1. Ag2ZnGeTeSe3 (Cm), Ge vacancy, in the growth that favours it most: ML-r2SCAN+rVV10 with HSE06 band edges (remark: further charges may be stable) E_form (EF at midgap) 2.11 eV
2. amorphous SiO2/HfO2 with a mixed-oxide dipole layer (50% Nd, 50% La, 3.6×10¹⁴ cations/cm²): ML-r²SCAN (remark: a learned potential made the glass; this method failed a lab check; the HfO2 is largely crystalline) Vt shift -0.621 V